Surrogate-model predictions

[estimated r2SCAN+rVV10] P42/mnm CrO2(101) on P42/nmc ZrO2(100) (remark: this method failed a lab check: work of separation): work of separation (WoS) = 1.87 J/m^2
[estimated r2SCAN+rVV10] AgScSe2(10-12) (P-3m1) on a SrCaSi(001) (Pnma) substrate: work of separation (WoS) = 1.19 J/m^2
[estimated r2SCAN+rVV10] WB2(0001) (P6_3/mmc) on a SrSe(100) (Fm-3m) substrate (remark: this method failed a lab check: work of separation): work of separation (WoS) = 1.28 J/m^2
[estimated r2SCAN+rVV10] Ti2O(0001) (P-3m1) on a Si(111) (Fd-3m) substrate (remark: this method failed a lab check: work of separation): work of separation (WoS) = 3.78 J/m^2
[estimated r2SCAN+rVV10] SmRh(100) (Pm-3m) on a TbN(100) (Fm-3m) substrate (remark: this method failed a lab check: work of separation): work of separation (WoS) = 2.95 J/m^2
[estimated r2SCAN+rVV10] Fm-3m Ac(111) on Pm-3m ZrRh3(110): work of separation (WoS) = 3.96 J/m^2
[estimated r2SCAN+rVV10] Nb(110)–WB(112) interface (remark: this method has passed no lab check, and failed one on pairs that react): interfacial cleavage energy = 4.85 J/m^2
[estimated r2SCAN+rVV10] CaTi2O4(010) (Cmcm) on a Cu2CdGeS4(110) (Pmn2_1) substrate (remark: this method failed a lab check: work of separation): work of separation (WoS) = 1.67 J/m^2
[estimated r2SCAN+rVV10] Cr2AlC(0001) (P6_3/mmc) on a ZnTe(111)A (F-43m) substrate (remark: this method failed a lab check: work of separation): work of separation (WoS) = 2.07 J/m^2
[estimated r2SCAN+rVV10] ZrRh3(100) (Pm-3m) on a V8N(100) (P4_2/mnm) substrate: work of separation (WoS) = 5.86 J/m^2
[estimated r2SCAN+rVV10] Fm-3m NbN(100) on P6/mmm LaCu2(10-11): work of separation (WoS) = 1.9 J/m^2
[estimated r2SCAN+rVV10] Fd-3m SrPd2(100) on Pm-3m BaNbO3(100): work of separation (WoS) = 1.78 J/m^2
[estimated r2SCAN+rVV10] NbN(10-10) (P-6m2) on a NdHg(110) (Pm-3m) substrate: work of separation (WoS) = 2.23 J/m^2
[estimated r2SCAN+rVV10] Ta(110) (Im-3m) on a MgSe2(110) (Pa-3) substrate (remark: this method failed a lab check: work of separation): work of separation (WoS) = 3.04 J/m^2
[estimated r2SCAN+rVV10] Nb3Sn(110) (Pm-3n) on a MnPt(110) (P4/mmm) substrate: work of separation (WoS) = 4.04 J/m^2
[estimated r2SCAN+rVV10] CaZrO3(100) (Pnma) on a Rb2Se(110) (Fm-3m) substrate: work of separation (WoS) = 0.88 J/m^2